Estimates for ideal, clean interfaces

Calculations on a titanium monoboride (001) [Pnma]/sodium peroxide (10-10) [P-62m] junction with ML-r²SCAN+rVV10 (remark: this method failed a lab check: work of separation) yield a work of separation of 4.85 J/m^2.